Surrogate-model predictions for known or invented materials (not calculations)

Within ML-HSE06, lithium nickel phosphate (LiNiPO4) (space group #14) is found to have an electronic contribution to the dielectric constant of 2.9.